Surrogate-model predictions

According to ML-estimated r2SCAN+rVV10, cubic palladium diarsenide (110) grown on cubic silver phosphate (110) (remark: this method failed a lab check: work of separation) has a work of separation of 1.27 J/m².

At the ML-estimated r2SCAN+rVV10 level, Au(001) on ZrN(110) (rock salt structure) (remark: this method has passed no lab check, and failed one on pairs that react) shows a work of separation of 2.74 J/m².

According to ML-estimated r2SCAN+rVV10, Pm-3m ZrIr3(111) on R-3 ZnSnF6(01-12) (remark: this method failed a lab check: work of separation) has a work of separation of 0.92 J/m².

At the ML-estimated r2SCAN+rVV10 level, orthorhombic yttrium fluoride (101) grown on trigonal hafnium diselenide (0001) shows a work of separation of 0.24 J/m².

According to ML-estimated r2SCAN+rVV10, cubic niobium(100) grown on tetragonal TiGa3(001) has a work of separation of 3.58 J/m².

According to ML-estimated r2SCAN+rVV10, the nickel disilicide (110)–palladium(001) interface (remark: this method has passed no lab check, and failed one on pairs that react) has a work of separation of 4.12 J/m².

According to ML-estimated r2SCAN+rVV10, the calcium tungstate (112)–platinum(001) interface (remark: this method failed a lab check: a work of adhesion's change between two substrates) has a work of separation of 0.82 J/m².

According to ML-estimated r2SCAN+rVV10, P63/mmc WB2(0001) on P63/mmc Ta2AlC(0001) has a work of separation of 6.82 J/m².

At the ML-estimated r2SCAN+rVV10 level, tetragonal CoGa3(111) grown on cubic chromium(100) shows a work of separation of 2.98 J/m².

At the ML-estimated r2SCAN+rVV10 level, hexagonal zinc(0001) grown on cubic YMg(111) shows a work of separation of 2.06 J/m².

According to ML-estimated r2SCAN+rVV10, hexagonal Pm(0001) grown on cubic tantalum(110) has a work of separation of 3.08 J/m².

At the ML-estimated r2SCAN+rVV10 level, tetragonal tin(110) grown on hexagonal ThIr5(10-10) shows a work of separation of 2.78 J/m².